Surrogate-model predictions (not first-principles results).

We ran ML-r²SCAN with HSE06 band edges on a zirconium dopant on a scandium site in Y3ScO6 in No. 36 (at the allowed chemical potentials that minimize its formation energy) (remark: further charges may be stable) and found that its formation energy ΔEf with the Fermi level at the center of the bandgap is -1.14 eV.
When phosphorene monolayer supported on Sn(101) is calculated with ML-r²SCAN+rVV10 with HSE06 band edges (remark: this method failed a lab check), the n-type Schottky barrier height is 0.46 eV.
When Gd11Nb3O24 in P1 is calculated with ML-r²SCAN (remark: without LO-TO splitting), the highest Γ-point phonon frequency is 790 cm^-1.
We ran ML-HSE on amorphous GeSiSbTeS (atomic ratio Ge:Si:Sb:Te:S = 6:35:15:29:15) (remark: a learned potential made the glass) and found that its predicted band gap (tail states excluded) is 1.68 eV.